Learned estimates of DFT results:

1L-GaSe on a Td-MoTe2 electrode was studied in ML-r2SCAN+rVV10 with HSE06 band edges (remark: this method failed a lab check), where its electron barrier height equals 1.3 eV.
tetragonal Zr2Ni(110) on top of rhombohedral Ni3C(01-12) was studied in ML-r2SCAN+rVV10 (remark: this method failed a lab check), where its ideal work of separation (W_sep) equals 5.0 J/m^2.
orthorhombic antiperovskite Sr3SiO(010)/cubic Ge(111) was studied in ML-r2SCAN+rVV10 with HSE06 band edges, where its ΔEv (Sr3SiO relative to Ge) equals 0.0 eV.
a-Se0.93Ga0.07 was studied in ML-r2SCAN+D3 (remark: a learned potential made the glass), where its per-atom formation energy equals 0.0 eV atom⁻¹.
monoclinic Ga3Hf3O44Sc9Si10 [Pm, #6] was studied in ML-r²SCAN, where its hole effective mass equals 6 m_0.
orthorhombic NiO6W2(010) [Pmn2_1, #31] was studied in ML-r²SCAN, where its workfunction equals 5.0 eV.
Within ML-r²SCAN, tetragonal MoPtZn2 [I-4m2, #119] is found to have a rigidity modulus of 76 GPa.
Within ML-r²SCAN, Ni2MnWO6 [Pmma] is found to have a rigidity modulus of 69 GPa.
tetragonal Ti5Te4(110) on top of cubic CaO(100) was studied in ML-r2SCAN+rVV10 with HSE06 band edges (remark: this method failed a lab check), where its electron barrier height equals 1.7 eV.
P-6m2 MoC(11-20) on F-43m AlSb(111)B was studied in ML-r2SCAN+rVV10 with HSE06 band edges (remark: this method failed a lab check), where its electron barrier height equals 1.1 eV.
Within ML-r2SCAN+rVV10 with HSE06 band edges, chalcopyrite MgGeP2(100)/trigonal Si3N4(10-10) is found to have a ΔEv (MgGeP2 relative to Si3N4) of 1.6 eV.
monoclinic Ni6Pd3Sb8Ti3 [Pm, #6] was studied in ML-r²SCAN, where its rigidity modulus equals 45 GPa.
Within ML-r2SCAN+rVV10, amorphous As18Ge5Se42Te35 (remark: a learned potential made the glass) is found to have an energy of formation ΔEf of 0.0 eV atom⁻¹.
Within ML-r²SCAN, Ag alloyed with Tl (T = 450 K) is found to have a free energy of solute segregation to grain boundaries of -0.3 eV.
Within ML-r2SCAN+rVV10, tetragonal MoSi2(110) on top of orthorhombic SrZnO2(001) (remark: this method failed a lab check) is found to have an ideal work of separation (W_sep) of 1.7 J/m^2.
rhombohedral cesium nonachlorodibismuthate(01-12) [R-3c, #167] (from the bulk band edges) was studied in ML-r2SCAN+rVV10, where its IP equals 6.5 eV.
Within ML-r2SCAN, quasi-harmonic to first order, Sc3GaC3 [Pmma] is found to have an αV/3 at room temperature (r2SCAN) of 9 10⁻⁶/K.
trigonal LaMn2Pd2Sc [P-3m1, #164] was studied in ML-r²SCAN, where its predicted E_gap equals 0.0 eV.
amorphous silicon boron oxynitride (Si0.72B0.28O0.892N0.646) was studied in ML-r2SCAN+rVV10 (remark: a learned potential made the glass), where its energy of formation ΔEf equals -2.0 eV atom⁻¹.
C18H13BrO4 [P-1] was studied in ML-r2SCAN+rVV10, where its hole effective mass equals 9 m_0.
Within ML-r2SCAN with HSE06 band edges, a BaGe contact to ZnS(001) (remark: this method failed a lab check) is found to have an electron barrier height of 0.8 eV.
Within ML-r²SCAN, the (201) surface of PdSiS3 [Pbam] is found to have an IP of 6.1 eV.
Within ML-r²SCAN, monoclinic BiPd6SbSr2 [C2/m, #12] is found to have a ħω_p of 3.1 eV.
tetragonal CoHoMg5(112) [P4/mmm, #123] was studied in ML-RPBE, where its RPBE-calculated hydrogen adsorption energy ΔE_H* equals -0.6 eV.
tetragonal thorium oxyselenide(102) [P4/nmm, #129] was studied in ML-r²SCAN, where its IP equals 4.8 eV.
amorphous B37Ta31Sb25P7 oxide was studied in ML-r2SCAN with HSE06's shift (remark: a learned potential made the glass; this method failed a lab check), where its predicted optical band gap (Tauc) equals 4.7 eV.
Within ML-r²SCAN, the (11-1) surface of Cd2Si2Sb3As [C2] is found to have a surface formation energy of 0.5 J/m^2.
Within ML-r²SCAN, tetragonal BiNb6O27Sc2Ta3 [P4/nmm, #129] is found to have a static dielectric constant ε0 of 91.
Within an ML model of a dielectric-dependent hybrid + SOC, the NaTaO3/PbHf0.25Ti0.75O3 heterojunction, (001) orientation, at the in-plane lattice constant of SrZr0.75Ge0.25O3 (remark: this method failed a lab check) is found to have a ΔEc (PbHf0.25Ti0.75O3 relative to NaTaO3) of -0.5 eV.
Within ML-r²SCAN, LaZn on Ge(110) is found to have an interface energy of -1.5 J/m^2.
CaGa2S4 [R-3] was studied in ML-r²SCAN, where its predicted E_gap equals 3.0 eV.
Within ML-r²SCAN, monoclinic O8Pb3Zn2(31-1) [C2/m, #12] (from the bulk band edges) is found to have an IP of 7.1 eV.